compound; space group; case; functional; remark; result
Y6IrO12; R-3; (11-20) surface, from the bulk band edges; ML-HSE06 hybrid DFT; -; VBM depth below vacuum 4.9 eV
a-As33Ga16Te51; -; -; an ML model of a learned potential; -; mass density 5.2 g/cc
AuGe4S8; C2/m; -; ML-r2SCAN+rVV10; -; K_0 33 GPa
trigonal Cl6 Cr1 Mg1 Rb1; P312; -; ML-r2SCAN+U; -; effective mass of a hole (m*_h) 12 m_0
AlGaN2(000-1)–TiFe2Ga interface; -; -; ML-r2SCAN with HSE06 band edges; this method failed a lab check; Schottky barrier height for electrons 1.5 eV
monoclinic Cl; P2/m; -; ML-r2SCAN+rVV10; -; ΔE_f -0.3 eV per atom
MgSe/InP interface grown on InP(001); -; -; ML-HSE06+SOC; this method failed a lab check; conduction band step from the first layer to the second layer -0.8 eV
C(0001) [P6_3/mmc]/YInO3(11-20) [P6_3cm]; -; -; ML-r2SCAN+rVV10 with HSE06 band edges; this method failed a lab check; Schottky barrier height for electrons 1.6 eV
rhombohedral La4 O9 Sr3; R3; -; ML-G0W0 with spin-orbit coupling; -; predicted electronic band gap 5.2 eV
CsCdInBr4; P21/m; -; ML-r2SCAN+rVV10; -; ΔE_f -1.2 eV per atom
La0.5Y0.5Sc0.75Lu0.25O3/BaSnO3 interface grown on LaScO3(001); -; -; an ML model of a dielectric-dependent hybrid+SOC; this method failed a lab check; valence band step from the second layer to the first layer 0.8 eV
a-B6Te56Si38; -; -; ML-r2SCAN+rVV10; a learned potential made the glass; energy of formation ΔE_f 0.0 eV per atom
amorphous Zn39Cr39In22 oxide; -; -; ML-r2SCAN+rVV10; a learned potential made the glass; energy of formation ΔE_f -2.0 eV per atom
trigonal Bi4 In2 O9; P-3c1; Bi vacancy defect, under the most favorable growth conditions for the defect; ML-r2SCAN+rVV10 with HSE06 band edges; further charges may be stable; E_form (E_F at midgap) 0.2 eV
Fm-3m NaBr(100) on Pm-3m LaAlO3(110), fit 3; -; -; ML-r2SCAN+rVV10 with HSE06 band edges; -; valence band step from the substrate to the film 0.1 eV
W34Al40Ta26 metallic glass; -; -; ML-r2SCAN meta-GGA; a learned potential made the glass; energy of formation ΔE_f 0.1 eV per atom